Surrogate-model predictions

Compound  Theory  Remark  W_sep [J/m²]
P-3m1 Ag2F(10-10) on F-43m GaAs(100)  ML-r2SCAN+rVV10  this method failed a lab check: work of separation  1.8
trirutile-type Bi2MgO6 (100) covered by tetragonal NbAs (001)  ML-r2SCAN+rVV10  this method failed a lab check: work of separation  5.45
TiO2 (101) (P42/mnm) covered by tetragonal Ga2AsP (100) [zincblende (110)]  ML-r2SCAN+rVV10  -  0.58
cubic K2Se (110) covered by tetragonal Pd4Se (110)  ML-r2SCAN+rVV10  this method failed a lab check: work of separation  1.3
orthorhombic SrSnO3 (010) covered by cubic SrTiO3 (110)  ML-r2SCAN+rVV10  -  1.34
tetragonal Mo2N (101) covered by full-Heusler Co2MnSn (110)  ML-r2SCAN+rVV10  -  4.38
cubic InP (110) covered by A15 Nb3Au (110)  ML-r2SCAN+rVV10  this method failed a lab check: work of separation  3.22
C2/m In2Ge2O7(010) on I-42d CuAlS2(101)  ML-r2SCAN+rVV10  -  1.19
Sr (001) on a CeO2 (110) (fluorite structure) substrate  ML-r2SCAN+rVV10  this method failed a lab check: a work of adhesion's change between two substrates  2.15
CuAu (101) on a Bi2O3 (−101) (bismite structure) substrate  ML-r2SCAN+rVV10  this method failed a lab check: a work of adhesion's change between two substrates  0.86
Pt3Sn (111) on a NiSi (210) (MnP structure) substrate  ML-r2SCAN+rVV10  this method has passed no lab check, and failed one on pairs that react  3.15
cubic CsAu (110) covered by tetragonal MgSiAs2 (101)  ML-r2SCAN+rVV10  -  0.74
Cmc21 MoP2(111) on F-43m ZnTe(111)B  ML-r2SCAN+rVV10  this method failed a lab check: work of separation  0.77
rhombohedral AgScO2 (0001) covered by tetragonal Ti5Se4 (110)  ML-r2SCAN+rVV10  this method failed a lab check: work of separation  1.08
TiSi2 (111) (Fddd) covered by hexagonal Ru (10-10)  ML-r2SCAN+rVV10  -  4.65
cubic GaSb (110) covered by cubic InP (110)  ML-r2SCAN+rVV10  -  1.51